Surrogate-model predictions

According to surrogate HSE06, the 1NN complex of one Be atom in place of a host C atom with the Al-on-Si substitution in 3C-SiC (F-43m) (remark: shallow levels aren't counted) has a thermodynamic charge transition level (+1/0) from the valence band of 0.4 eV.